Formula  Symmetry  Case  Method  Remark  Trap level Et − Ev (0/1−) [eV]
GeSe  R3m  germanium vacancy (VGe)  ML-r2SCAN+rVV10 with HSE06 band edges  further charges may be stable  0.00
Ga2GeS  I-42d  magnesium incorporated on the gallium sublattice (MgGa)  ML-r2SCAN+rVV10 with HSE06 band edges  further charges may be stable  0.52